Surrogate-model predictions

## ferroelectric orthorhombic hafnium oxide, complex of a hafnium-on-oxygen antisite defect and substitutional titanium on the hafnium site
ML-HSE06 hybrid DFT results
remark: shallow levels aren't counted
charge-state transition level (2−/1−) referenced to the VBM: 4.93 eV